Estimates, from a fitted model

Columns: ML-estimated lattice parameter c [ångströms]; ML-estimated bulk modulus B [GPa]; ML-estimated thermal conductivity κ [W/(m K)]; ML-estimated melting point T_m [kelvin]; ML-estimated formation enthalpy [eV/atom]
K4Cl2O (space group I4/mmm) 16.26, 19.4, 1.39, 870, -1.8
NdPdP2 (space group P4/nmm) 10.33, 107, 10.2, 1600, -1.1
Mn0.65Si0.9523Ge0.1177Bi1.99Te5 (space group P-3m1) 23.56, 35.1, 0.83, 860, -0.24
Mn0.95Fe0.05CoGe (space group P63/mmc) 5.72, 122, 6.0, 1300, -0.26
N0.97O0.03C12 (space group P6/mmm) 7.16, 100, 59, 1700, 0.07
Li4H4Ir (space group I4/m) 4.946, 44.0, 21.1, 900, -0.45
Pd0.65Mn1.35B (space group P-62m) 4.056, 166, 12.1, 1500, -0.32
BaSi4Rh2 (space group P4/ncc) 8.35, 109, 10.7, 1600, -0.68